These calculated values have been blurred a little, so none is exact.

Next is an As-on-Ga antisite neighboring Sn replacing Ga (As_Ga–Sn_Ga) in ZB GaAs, where approximate HSE06 puts the binding energy (positive if they attract) (between neutral defects) at -0.7 eV.
The approximate r2SCAN+rVV10 with HSE06 band edges conduction offset (film less substrate) for a film of trigonal BaMg2P2(0001) on cubic PbTiO3(110) is 0.75 eV.
Estimated electron barrier from the lower sheet into the upper for the 2D heterostructure SnS2/MoO3 (approximate r2SCAN+rVV10 with HSE06 band edges): about 1.61 eV.
Method: approximate r2SCAN+rVV10; property: work of separation; structure: Na(110)/Ti2N(110); value: about 1.46 J/m².
Within the approximate PBE0 approximation, the transition level above valence band (-2/-4) for Ca on Zr's site next to Sr on Zr's site in monoclinic ZrO2 (P21/c) (remark: the host may rearrange around Ca_Zr–Sr_Zr(-2)) takes the value 2.5 eV.
The approximate HSE06 functional places the transition level below conduction band (0/-2) for the divacancy (V_Ge–V_Ge) in diamond-cubic Ge (Fd-3m) (remark: v_Ge–v_Ge(0) may not be converged) at about 0.06 eV.
Approximate HSE06 + spin-orbit coupling hole barrier from the first layer into the second for ZnSe/MgSSe (Se fraction 0.0625) on GaAs(001): 1.4 eV.
At the approximate r2SCAN+rVV10 level, the work of separation for the cubic Cu3VSe4(110)/cubic ZnAl2O4(110) interface is about 1.5 J/m².
If you need the partition energy (inside Al0.25Ga0.75As less inside GaAs) for interfacial As-site Bi in the Al0.25Ga0.75As/GaAs(001) heterostructure (incorporated dose: 1.56x10^14 at/cm2), approximate r2SCAN gives about 0.01 eV.
Note on the Σ13(510) boundary of Mo with C segregated to the compact substitutional site: segregation energy per defect with approximate r2SCAN (Ansatz, on a learned potential's structure, mesh ang: 32) is -1.52 eV.
Result for Al replacing La neighboring Zr replacing La (Al_La–Zr_La) in hexagonal La2O3 (remark: a level of Zr_La(0) may be missing), approximate HSE06 level, binding energy (positive if they attract) (between neutral defects): about 0.28 eV.
For In replacing Hf neighboring Nb replacing Hf (In_Hf–Nb_Hf) in baddeleyite-type HfO2, we find the approximate HSE06 binding energy (positive if they attract) (between neutral defects) to be 3.7 eV.
What does approximate r2SCAN give for the transition level above valence band (+1/-1) of Sc replacing Ga neighboring interstitial Ga (Sc_Ga–Ga_i) in hexagonal GaN (remark: Sc_Ga–Ga_i(+1) has rearranged away from the named sites; the host may rearrange around Sc_Ga–Ga_i(-1))? 2.75 eV.
